Estimates, from a fitted model

Columns: ML-estimated work function [eV]; ML-estimated bulk modulus K [GPa]; ML-estimated Debye characteristic temperature [kelvin]
Nd0.6Zr0.4 [P6_3/mmc] | 3.15 45 180
TaSbO5 | 5.95 170 470
P0.9958Se0.0042 | 4.27 25 300
KOs2As2 | 1.32 55 210
GaGeO | 4.63 61 330
Zr0.2Hf0.8B0.91 | 3.60 190 480
GeTi [Fm-3m] | 4.23 130 460
Cl6Ti | 6.11 8 170
CsTe2 [P-3m1] | 3.73 14 120
CuSeTeZn | 5.42 58 210
GeRu2 | 4.72 240 360
Hf0.01S0.97Se1.03Zr0.99 | 5.29 37 240
La0.96Co1.9Bi0.04As2 | 4.61 90 320
AgO2 | 6.55 79 310
La0.73Sr0.27B6 [Pm-3m] | 2.51 170 770
NiAl2 | 4.65 120 490